compound & theory & remark & conduction band offset (insulator relative to the semiconductor) [eV] \\
\hline
a-MgSiO$_3$ on gallium nitride & ML-r2SCAN with hybrid band edges & a learned potential made the glass; this method failed a lab check & 3.03 \\
a-Y$_{0.8}$Ta$_{0.2}$O$_{1.7}$ on SiGe$_3$ & ML-r2SCAN with hybrid band edges & a learned potential made the glass; this method failed a lab check & 2.20 \\
a-La$_{0.7}$Tm$_{0.3}$O$_{1.5}$ on tungsten diselenide monolayer & ML-r2SCAN with hybrid band edges & a learned potential made the glass; this method failed a lab check; 4f levels left out & 3.04 \\
a-Hf$_{0.8}$Ca$_{0.2}$O$_{1.8}$ on silicon & ML-r2SCAN with hybrid band edges & a learned potential made the glass; this method failed a lab check & 1.65 \\
a-Si$_{0.9}$Al$_{0.1}$O$_{0.43}$N$_{1.01}$ on indium arsenide & ML-r2SCAN with hybrid band edges & a learned potential made the glass; this method failed a lab check & 3.77 \\
a-Nb$_{0.7}$Ti$_{0.3}$O$_{2.35}$ on 4H-SiC & ML-r2SCAN with hybrid band edges & a learned potential made the glass; this method failed a lab check & -0.22 \\
a-Ho$_{0.7}$Al$_{0.3}$O$_{1.5}$ on indium arsenide & ML-r2SCAN with hybrid band edges & a learned potential made the glass; this method failed a lab check; 4f levels left out & 3.33 \\
amorphous Si0.6Ti0.4O1.71N0.19 on GaN & ML-r2SCAN with hybrid band edges & a learned potential made the glass; this method failed a lab check & 1.73 \\
a-HfO$_{1.71}$N$_{0.19}$ on gallium arsenide & ML-r2SCAN with hybrid band edges & a learned potential made the glass; this method failed a lab check & 1.85 \\
a-B$_{0.5}$Si$_{0.5}$N$_{1.17}$ on 4H-SiC & ML-r2SCAN with hybrid band edges & a learned potential made the glass; this method failed a lab check & 1.81 \\
amorphous Ti0.6Si0.4O2 on monolayer WSe2 & ML-r2SCAN with hybrid band edges & a learned potential made the glass; this method failed a lab check & 0.18 \\
a-B$_{0.8}$Pr$_{0.2}$O$_{1.5}$ on gallium nitride & ML-r2SCAN with hybrid band edges & a learned potential made the glass; this method failed a lab check; 4f levels left out & 3.64 \\
a-Al$_{0.8}$Si$_{0.2}$O$_{0.64}$P$_{0.64}$ on germanium & ML-r2SCAN with hybrid band edges, after melting in r2SCAN & this method failed a lab check & 2.05 \\
a-Er$_{0.9}$Hf$_{0.1}$O$_{1.13}$N$_{0.28}$ on gallium nitride & ML-r2SCAN with hybrid band edges & a learned potential made the glass; this method failed a lab check; 4f levels left out & 1.14 \\
a-Ga$_{0.5}$Si$_{0.5}$O$_{1.07}$N$_{0.46}$ on AlGaAs$_2$ & ML-r2SCAN with hybrid band edges & a learned potential made the glass; this method failed a lab check & 0.54 \\
a-Al$_{0.5}$Sn$_{0.5}$O$_{1.71}$N$_{0.19}$ on gallium nitride & ML-r2SCAN with hybrid band edges & a learned potential made the glass; this method failed a lab check & -0.12 \\
amorphous Ho1S1.29N0.14 on GaN & ML-r2SCAN with hybrid band edges & a learned potential made the glass; this method failed a lab check; 4f levels left out & 0.88 \\
a-Zr$_{0.7}$Hf$_{0.3}$O$_{1.22}$N$_{0.52}$ on gallium nitride & ML-r2SCAN with hybrid band edges & a learned potential made the glass; this method failed a lab check & 0.71 \\
a-HfMgO$_3$ on 3C-SiC & ML-r2SCAN with hybrid band edges & a learned potential made the glass; this method failed a lab check & 2.81 \\
a-Al$_{0.7}$Sr$_{0.3}$O$_{1.35}$ on AlGaAs$_2$ & ML-r2SCAN with hybrid band edges & a learned potential made the glass; this method failed a lab check & 1.37 \\
a-Sc$_{0.9}$Ti$_{0.1}$O$_{1.55}$ on tungsten disulfide monolayer & ML-r2SCAN with hybrid band edges & a learned potential made the glass; this method failed a lab check & 2.07 \\
a-Si$_{0.8}$Ta$_{0.2}$O$_{1.28}$N$_{0.55}$ on silicon & ML-r2SCAN with hybrid band edges & a learned potential made the glass; this method failed a lab check & 1.48 \\
a-Pr$_{0.8}$Mg$_{0.2}$O$_{0.85}$N$_{0.37}$ on gallium nitride & ML-r2SCAN with hybrid band edges & a learned potential made the glass; this method failed a lab check; 4f levels left out & 0.49 \\
amorphous Hf0.8Si0.2O2 on 3C-SiC & ML-r2SCAN with hybrid band edges & a learned potential made the glass; this method failed a lab check & 2.58 \\
a-Sc$_{0.8}$Nd$_{0.2}$O$_{1.5}$ on gallium arsenide & ML-r2SCAN with hybrid band edges & a learned potential made the glass; this method failed a lab check; 4f levels left out & 1.98 \\
a-Zn$_{0.6}$Sc$_{0.4}$O$_{1.2}$ on 4H-SiC & ML-r2SCAN with hybrid band edges & a learned potential made the glass; this method failed a lab check & -0.79 \\
amorphous Al0.8B0.2O1.5 on SiGe & ML-r2SCAN with hybrid band edges & a learned potential made the glass; this method failed a lab check & 2.41 \\
a-Nb$_{0.9}$Al$_{0.1}$O$_{2.4}$ on tungsten diselenide monolayer & ML-r2SCAN with hybrid band edges & a learned potential made the glass; this method failed a lab check & -0.45 \\
amorphous Si0.9Er0.1O1.95 on InAlAs2 & ML-r2SCAN with hybrid band edges & a learned potential made the glass; this method failed a lab check; 4f levels left out & 3.19 \\
a-Ho$_{0.9}$Hf$_{0.1}$O$_{1.55}$ on 4H-SiC & ML-r2SCAN with hybrid band edges & a learned potential made the glass; this method failed a lab check; 4f levels left out & -0.08 \\
a-Zr$_{0.9}$Si$_{0.1}$O$_2$ on molybdenum diselenide monolayer & ML-r2SCAN with hybrid band edges & a learned potential made the glass; this method failed a lab check & 1.47 \\
a-B$_{0.7}$Hf$_{0.3}$O$_{1.65}$ on AlGaAs$_2$ & ML-r2SCAN with hybrid band edges & a learned potential made the glass; this method failed a lab check & 2.22 \\